Approximate values from a learned model for known or invented materials (not calculations)

ML-HSE06 gives Te on Be's site in Mg3BeTe4 [P-43m] (remark: further charges may be stable) a (+1/0) level relative to the valence band maximum of 0.75 eV.
ML-HSE06 predicts that interstitial Zn (Zn_i) in Be2Zn2Cd2Se3S3 [P-1, no. 2] (remark: further charges may be stable) has a (+1/0) level relative to the valence band maximum of 2.20 eV.